Surrogate-model predictions for known or invented materials:

crystal  space group  functional  me*[001] [m_e]
Pb6H5NO2S3  P2_1/c  ML-r2SCAN+rVV10  0.58
MnMo3Se2S7  Pm  ML-r2SCAN+rVV10  4.1
C8H12AgCr2O4Se  Pmc2_1  ML-r2SCAN+rVV10  9.4
RbNa2ZnF5  Immm  ML-DFT (r2SCAN)  0.54
Rb2PdBr2F2  Pmm2  ML-r2SCAN+rVV10  1.60
CuF (copper(I) fluoride)  I4/mmm  ML-r2SCAN+rVV10  0.92
K4HgO2  R-3m  ML-r2SCAN+rVV10  1.93
CaAgScF6  P21/m  ML-DFT (r2SCAN)  0.71
KPbScCl6  P-31c  ML-r2SCAN+rVV10  31
NaRaGaF6  P312  ML-DFT (r2SCAN)  0.54
Ba3BiN2  Cmcm  ML-r2SCAN+rVV10  0.68
LiAgS  Pmn21  ML-DFT (r2SCAN)  0.30